Estimated by a model fitted to DFT

ML-estimated HSE06 run on monoclinic HfO2 (P21/c), Ba replacing a Hf atom paired with C on the Hf site (remark: shallow levels aren't counted) finished: +1/0 transition level relative to the CBM (downward) = 5.1 eV
estimated HSE06 run on monoclinic ZrO2, one Ga atom in place of a host Zr atom immediately neighbouring an extra Cu atom between lattice sites (remark: shallow levels aren't counted) finished: 0/-2 transition level relative to the CBM (downward) = 0.45 eV
ML-HSE06 run on diamond cubic Si (Fd-3m), interstitial Ni and I on the Si sublattice side by side (remark: shallow levels aren't counted) finished: distance of the +1/0 level below the conduction band = 0.25 eV